Hf8Ge(CN2)15N2 (space group P1) was studied in ML-r2SCAN, where its electronic dielectric permittivity εel (r2SCAN meta-GGA) equals 3.98.
Within ML-r2SCAN, Ca2Mg2NbO14V3 (space group Fdd2) is found to have an electronic dielectric constant of 3.75.
Al2GaInSe6 (space group P1) was studied in ML-r2SCAN, where its electronic dielectric permittivity εel (r2SCAN meta-GGA) equals 6.01.
Ag2MgSe4Si (space group I-42m) was studied in ML-r2SCAN and r2SCAN+rVV10, where its electronic dielectric constant equals 6.27.
6H-perovskite Ba3BiO9Ru2 was studied in ML-r2SCAN, where its electronic dielectric constant equals 7.29.
Within ML-HSE06, Ca2CuHfO6 (space group P21/c) is found to have an electronic dielectric constant of 7.21.
BrO4SYb (space group P3) was studied in ML-HSE06, where its electronic dielectric constant equals 3.26.
Within ML-r2SCAN and r2SCAN+rVV10, Ba3Si2Te4 (space group C2/c) is found to have an electronic dielectric constant of 6.74.